Machine-learning estimates, not calculations

ML-r²SCAN+rVV10 run on I4/mmm In(101) on P-3m1 Ni2In3(01-11) finished: work of separation W_sep = 1.59 J m⁻²
ML-r²SCAN+rVV10 run on InTe(111) (Fm3̄m)/Dy₂O₂Te(103) (I4/mmm) (remark: this method failed a lab check: work of separation) finished: work of separation W_sep = 0.64 J m⁻²
ML-r²SCAN+rVV10 run on P6/mmm ZrB2(0001) on P-6m2 MoP(10-10) finished: work of separation W_sep = 4.74 J m⁻²
ML-r²SCAN+rVV10 run on VH₂(111) (Fm3̄m)/SrZnO₂(001) (Pnma) (remark: this method failed a lab check: work of separation) finished: work of separation W_sep = 1.27 J m⁻²
ML-r²SCAN+rVV10 run on Pt(111) on Mo5Si3(101) (W5Si3 structure) (remark: this method has passed no lab check, and failed one on pairs that react) finished: work of separation W_sep = 4.71 J m⁻²
ML-r²SCAN+rVV10 run on P-3m1 CaMg2N2(10-11) on P-3m1 Hf2N2S(01-11) finished: work of separation W_sep = 1.47 J m⁻²
ML-r²SCAN+rVV10 run on LaAsTe(100) (Pnma)/LaOF(101) (P4/nmm) finished: work of separation W_sep = 0.57 J m⁻²
ML-r²SCAN+rVV10 run on PrHg(111) (Pm3̄m)/Ni₂B(110) (I4/mcm) finished: work of separation W_sep = 3.13 J m⁻²
ML-r²SCAN+rVV10 run on Mo₃Si(100) (Pm3̄n)/Ti₄O₅(001) (I4/m) finished: work of separation W_sep = 3.08 J m⁻²
ML-r²SCAN+rVV10 run on VN(100) (Fm3̄m)/WN(101̄0) (P6̄m2) finished: work of separation W_sep = 2.26 J m⁻²
ML-r²SCAN+rVV10 run on Zr₂InN(0001) (P6₃/mmc)/Ti₃AlN(111) (Pm3̄m) finished: work of separation W_sep = 4.37 J m⁻²
ML-r²SCAN+rVV10 run on LaSb(100) (Fm3̄m)/TaB(111) (Cmcm) finished: work of separation W_sep = 2.12 J m⁻²
ML-r²SCAN+rVV10 run on F-43m YPtSb(110) on Pnma Ca3AsN(100) finished: work of separation W_sep = 1.45 J m⁻²
ML-r²SCAN+rVV10 run on GeO₂(100) (P4₂/mnm)/KH(100) (Fm3̄m) finished: work of separation W_sep = 0.44 J m⁻²
ML-r²SCAN+rVV10 run on PtTe₂(0001) (P3̄m1)/W₂B(211) (I4/mcm) finished: work of separation W_sep = 1.85 J m⁻²
ML-r²SCAN+rVV10 run on Hf₅Ge₃(101̄0) (P6₃/mcm)/CaP(101̄0) (P6̄2m) (remark: this method failed a lab check: work of separation) finished: work of separation W_sep = 3.2 J m⁻²
ML-r²SCAN+rVV10 run on MoGe₂(001) (Pnma)/Fe₃Al₂Si₄(010) (Cmcm) finished: work of separation W_sep = 3.19 J m⁻²
ML-r²SCAN+rVV10 run on PtSn(101̄1) (P6₃/mmc)/Cu₂CdSiSe₄(010) (Pmn2₁) (remark: this method failed a lab check: work of separation) finished: work of separation W_sep = 1.21 J m⁻²
ML-r²SCAN+rVV10 run on ZrS(001) (P4/nmm)/MgTe₂(100) (Pa3̄) (remark: this method failed a lab check: work of separation) finished: work of separation W_sep = 0.49 J m⁻²
ML-r²SCAN+rVV10 run on PtSi(100) (Pnma)/Ta₂B(101) (I4/mcm) finished: work of separation W_sep = 4.96 J m⁻²
ML-r²SCAN+rVV10 run on Sc(0001)/ZrO₂(210) (polar orthorhombic hafnia type) interface (remark: this method failed a lab check: a work of adhesion's change between two substrates) finished: work of separation W_sep = 2.19 J m⁻²
ML-r²SCAN+rVV10 run on Cu(001)/scheelite-structured LiYF₄(112) interface (remark: this method failed a lab check: a work of adhesion's change between two substrates) finished: work of separation W_sep = 0.47 J m⁻²
ML-r²SCAN+rVV10 run on Hf₃AlN(010) (Cmcm)/NaCl(110) (Fm3̄m) (remark: this method failed a lab check: work of separation) finished: work of separation W_sep = 0.87 J m⁻²
ML-r²SCAN+rVV10 run on YB₂(101̄1) (P6/mmm)/SrCN₂(011̄2) (R3̄m) (remark: this method failed a lab check: work of separation) finished: work of separation W_sep = 1.09 J m⁻²